Estimated by a model fitted to DFT

Pt3Ge2 (100) [Pnma] grown on SiTe2 (0001) [P-3m1] was studied in ML-estimated r2SCAN+rVV10, where its work of separation equals 1.77 J/m².
ThN (110) [Fm-3m] grown on GeO2 (10-11) [P3121] was studied in ML-estimated r2SCAN+rVV10 (remark: this method failed a lab check: work of separation), where its work of separation equals 3.43 J/m².
Bi (01-12) [R-3m] grown on GaSb (110) [F-43m] was studied in ML-estimated r2SCAN+rVV10 (remark: this method failed a lab check: work of separation), where its work of separation equals 0.46 J/m².
Within ML-estimated r2SCAN+rVV10, a TiN (001) coating on tugarinovite-type WO2 (100) (remark: this method has passed no lab check, and failed one on pairs that react) is found to have a work of separation of 1.73 J/m².
Within ML-estimated r2SCAN+rVV10, ZnAl2O4 (100) [Fd-3m] grown on RbMnF3 (100) [Pm-3m] is found to have a work of separation of 1.89 J/m².
Within ML-estimated r2SCAN+rVV10, BaHI (001) [P4/nmm] grown on LaN (100) [Fm-3m] is found to have a work of separation of 0.26 J/m².
Within ML-estimated r2SCAN+rVV10, TaB2 (0001) [P6/mmm] grown on Na2PtO2 (011) [Immm] (remark: this method failed a lab check: work of separation) is found to have a work of separation of 0.98 J/m².
Within ML-estimated r2SCAN+rVV10, Mo3Si (110) [Pm-3n] grown on YAg (110) [Pm-3m] is found to have a work of separation of 3.19 J/m².
Within ML-estimated r2SCAN+rVV10, BeO2H2 (001) [P212121] grown on Li3As (10-11) [P63/mmc] is found to have a work of separation of 0.84 J/m².
Within ML-estimated r2SCAN+rVV10, Fm-3m Co(110) on C2/m CuAl(10-1) is found to have a work of separation of 3.81 J/m².
a Re (0001) coating on Sn-ended orthorhombic perovskite-type CaSnO3 (010) was studied in ML-estimated r2SCAN+rVV10 (remark: this method failed a lab check: a work of adhesion's change between two substrates), where its work of separation equals 2.59 J/m².
Fe3Al2Si4 (010) [Cmcm] grown on ZrTe2 (0001) [P-3m1] was studied in ML-estimated r2SCAN+rVV10, where its work of separation equals 0.9 J/m².
Within ML-estimated r2SCAN+rVV10, Ga2Te5 (100) [I4/m] grown on MnTe (10-10) [P63/mmc] is found to have a work of separation of 0.51 J/m².
SrTl (110) [Pm-3m] grown on Al (110) [Fm-3m] was studied in ML-estimated r2SCAN+rVV10, where its work of separation equals 1.74 J/m².
Cu (111) [Fm-3m] grown on Hf2N2S (0001) [P-3m1] was studied in ML-estimated r2SCAN+rVV10 (remark: this method failed a lab check: work of separation), where its work of separation equals 1.74 J/m².
ScNi2 (100) [Fd-3m] grown on Pd2Ge (10-10) [P-62m] was studied in ML-estimated r2SCAN+rVV10, where its work of separation equals 3.79 J/m².
Within ML-estimated r2SCAN+rVV10, Nb5B6 (010) [Cmmm] grown on Nb4O5 (100) [P42/nmc] is found to have a work of separation of 4.55 J/m².
P42/mnm CoGa3(111) on R-3 ZnGeO3(0001) was studied in ML-estimated r2SCAN+rVV10 (remark: this method failed a lab check: work of separation), where its work of separation equals 1.28 J/m².
Li (110) [Im-3m] grown on BaHI (001) [P4/nmm] was studied in ML-estimated r2SCAN+rVV10 (remark: this method failed a lab check: work of separation), where its work of separation equals 0.27 J/m².
Cu (111) [Fm-3m] grown on Ru4Si3 (010) [Pnma] was studied in ML-estimated r2SCAN+rVV10, where its work of separation equals 3.53 J/m².
Within ML-estimated r2SCAN+rVV10, C (111) [Fd-3m] grown on NaScO2 (10-14) [R-3m] is found to have a work of separation of 0.81 J/m².
Fd-3m Bi2Ru2O7(111) on P63/mmc SrIn2P2(0001) was studied in ML-estimated r2SCAN+rVV10 (remark: this method failed a lab check: work of separation), where its work of separation equals 1.99 J/m².
ScAs (100) [Fm-3m] grown on MgB2 (0001) [P6/mmm] was studied in ML-estimated r2SCAN+rVV10, where its work of separation equals 2.28 J/m².
Pd4Se (001) [P-421c] grown on MgSe (100) [Fm-3m] was studied in ML-estimated r2SCAN+rVV10 (remark: this method failed a lab check: work of separation), where its work of separation equals 1.58 J/m².
an Y (0001) coating on zircon-type ScPO4 (100) was studied in ML-estimated r2SCAN+rVV10 (remark: this method failed a lab check: a work of adhesion's change between two substrates), where its work of separation equals 1.44 J/m².
Within ML-estimated r2SCAN+rVV10, Sr2NI (10-14) [R-3m] grown on KCl (110) [Fm-3m] is found to have a work of separation of 0.36 J/m².
Within ML-estimated r2SCAN+rVV10, HfTe2 (0001) [P-3m1] grown on Li (110) [Im-3m] is found to have a work of separation of 1.17 J/m².
Be(0001) on ThO2(110) (fluorite structure) was studied in ML-estimated r2SCAN+rVV10 (remark: this method failed a lab check: a work of adhesion's change between two substrates), where its work of separation equals 0.96 J/m².
TbMg (111) [Pm-3m] grown on BaS (100) [Fm-3m] was studied in ML-estimated r2SCAN+rVV10 (remark: this method failed a lab check: work of separation), where its work of separation equals 0.92 J/m².
Within ML-estimated r2SCAN+rVV10, WC (10-11) [P-6m2] grown on Al (100) [Fm-3m] is found to have a work of separation of 3.58 J/m².
Within ML-estimated r2SCAN+rVV10, Na (110) [Im-3m] grown on BaCu2Se2 (001) [Pnma] (remark: this method failed a lab check: work of separation) is found to have a work of separation of 1.25 J/m².
V8N (110) [P42/mnm] grown on Sr2NBr (10-14) [R-3m] was studied in ML-estimated r2SCAN+rVV10 (remark: this method failed a lab check: work of separation), where its work of separation equals 1.75 J/m².